| crystal | symmetry | case | functional | remark | result |
|---|---|---|---|---|---|
| Ag12 B6 Ga5 O24 Tl1 | C2, no. 5 | - | ML-DFT-r2SCAN | - | εs 11.8 |
| PbSnxTi1−xO3 (x = 0.75)/PbTiO3 (substrate: SrHfO3(001)) | - | - | an ML model of a dielectric-dependent hybrid+SOC | this method failed a lab check | valence-band offset (PbSn0.75Ti0.25O3 minus PbTiO3) -0.42 eV |
| Ag2 Be1 Si1 Te4 | I-4, no. 82 | - | ML-DFT-r2SCAN | - | G-modulus 19.6 GPa |
| Ca1 Se3 Zn2 | Cc, no. 9 | V_Se center | ML-DD-RSH-CAM | further charges may be stable | (0/1−) level relative to the valence band maximum 3.15 eV |